{"formula": "junction between AlxGa1−xSb (x = 0.1875) and InAs1−xPx (x = 0.5625), pseudomorphic on AlAs(110)", "xc": "ML-HSE06 + SOC", "remark": "this method failed a lab check", "hole barrier from the first layer into the second [eV]": 0.98}
{"formula": "In0.6875Ga0.3125As0.25P0.75/MgSe on InAs(001)", "xc": "ML-HSE06 + SOC", "remark": "this method failed a lab check", "hole barrier from the first layer into the second [eV]": 1.52}
{"formula": "In0.0625Ga0.9375As/Al0.75Ga0.25As0.6875Sb0.3125 on GaAs(001)", "xc": "ML-HSE06 + SOC", "remark": "this method failed a lab check", "hole barrier from the first layer into the second [eV]": -0.12}
{"formula": "junction between InP and ZnS1−xTex (x = 0.625), pseudomorphic on InAs0.3125P0.6875(110)", "xc": "ML-HSE06 + SOC", "remark": "this method failed a lab check", "hole barrier from the first layer into the second [eV]": -0.13}
{"formula": "junction between AlxGa1−xP (x = 0.375) and AlP, pseudomorphic on GaAs(001)", "xc": "ML-HSE06 + SOC", "remark": "this method failed a lab check", "hole barrier from the first layer into the second [eV]": 0.39}
{"formula": "junction between In0.75Ga0.25As0.9375Sb0.0625 and GaSb, pseudomorphic on InAs0.875P0.125(001)", "xc": "ML-HSE06 + SOC", "remark": "this method failed a lab check", "hole barrier from the first layer into the second [eV]": -0.51}
{"formula": "junction between In0.3125Al0.5Ga0.1875As and AlAs, pseudomorphic on InP(001)", "xc": "ML-HSE06 + SOC", "remark": "this method failed a lab check", "hole barrier from the first layer into the second [eV]": 0.18}
{"formula": "junction between In0.9375Ga0.0625As0.25P0.75 and Zn0.4375Cd0.3125Mg0.25S0.375Se0.625, pseudomorphic on InP(001)", "xc": "ML-HSE06 + SOC", "remark": "this method failed a lab check", "hole barrier from the first layer into the second [eV]": 0.84}
{"formula": "junction between In0.5Al0.25Ga0.25N and In0.5625Al0.4375As0.75Sb0.25, pseudomorphic on In0.6875Al0.3125As(001)", "xc": "ML-HSE06 + SOC", "remark": "this method failed a lab check", "hole barrier from the first layer into the second [eV]": -0.61}
{"formula": "junction between InxGa1−xP (x = 0.75) and MgSe, pseudomorphic on InP(110)", "xc": "ML-HSE06 + SOC", "remark": "this method failed a lab check", "hole barrier from the first layer into the second [eV]": 1.47}
{"formula": "junction between ZnxMg1−xS (x = 0.5625) and ZnxMg1−xS (x = 0.75), pseudomorphic on GaAs(001)", "xc": "ML-HSE06 + SOC", "remark": "this method failed a lab check", "hole barrier from the first layer into the second [eV]": -0.22}
{"formula": "Si0.125Ge0.875/Si0.875Ge0.125 on Ge(110)", "xc": "ML-HSE06 + SOC", "remark": "this method failed a lab check", "hole barrier from the first layer into the second [eV]": 0.41}
{"formula": "junction between InxGa1−xP (x = 0.125) and ZnxMg1−xSe (x = 0.4375), pseudomorphic on InP(001)", "xc": "ML-HSE06 + SOC", "remark": "this method failed a lab check", "hole barrier from the first layer into the second [eV]": 1.16}
{"formula": "junction between AlxGa1−xSb (x = 0.875) and In0.1875Al0.8125As0.4375Sb0.5625, pseudomorphic on InAs(001)", "xc": "ML-HSE06 + SOC", "remark": "this method failed a lab check", "hole barrier from the first layer into the second [eV]": 0.22}
{"formula": "junction between InxAl1−xN (x = 0.125) and In0.0625Al0.625Ga0.3125N, pseudomorphic on In0.125Ga0.875N(0001)", "xc": "ML-HSE06 + SOC", "remark": "this method failed a lab check", "hole barrier from the first layer into the second [eV]": -0.12}
{"formula": "junction between Ge1−xSnx (x = 0.09375) and Si0.71875Ge0.1875Sn0.09375, pseudomorphic on Ge0.9Sn0.1(001)", "xc": "ML-HSE06 + SOC", "remark": "this method failed a lab check", "hole barrier from the first layer into the second [eV]": 0.36}
{"formula": "In0.8125Al0.1875P/In0.1875Al0.8125As0.125Sb0.875 on In0.875Al0.125As(001)", "xc": "ML-HSE06 + SOC", "remark": "this method failed a lab check", "hole barrier from the first layer into the second [eV]": -0.69}
{"formula": "Hg0.0625Cd0.9375S/InAs0.375P0.625 on ZnSe(001)", "xc": "ML-HSE06 + SOC", "remark": "this method failed a lab check", "hole barrier from the first layer into the second [eV]": -1.22}
{"formula": "junction between InxAl1−xP (x = 0.1875) and InxGa1−xP (x = 0.125), pseudomorphic on Al0.625Ga0.375As(001)", "xc": "ML-HSE06 + SOC", "remark": "this method failed a lab check", "hole barrier from the first layer into the second [eV]": -0.50}
{"formula": "junction between InxGa1−xP (x = 0.125) and InxAl1−xP (x = 0.25), pseudomorphic on GaAs(001)", "xc": "ML-HSE06 + SOC", "remark": "this method failed a lab check", "hole barrier from the first layer into the second [eV]": 0.49}
{"formula": "junction between In0.1875Al0.625Ga0.1875As and AlxGa1−xAs (x = 0.625), pseudomorphic on GaAs(110)", "xc": "ML-HSE06 + SOC", "remark": "this method failed a lab check", "hole barrier from the first layer into the second [eV]": 0.10}
{"formula": "junction between AlSb and InP1−xSbx (x = 0.1875), pseudomorphic on InP(001)", "xc": "ML-HSE06 + SOC", "remark": "this method failed a lab check", "hole barrier from the first layer into the second [eV]": 0.42}
{"formula": "AlAs0.0625Sb0.9375/In0.8125Ga0.1875As0.8125Sb0.1875 on GaSb(001)", "xc": "ML-HSE06 + SOC", "remark": "this method failed a lab check", "hole barrier from the first layer into the second [eV]": -0.02}
{"formula": "In0.1875Ga0.8125As0.5625P0.4375/In0.0625Al0.6875Ga0.25As0.5625Sb0.4375 on InP(001)", "xc": "ML-HSE06 + SOC", "remark": "this method failed a lab check", "hole barrier from the first layer into the second [eV]": -0.04}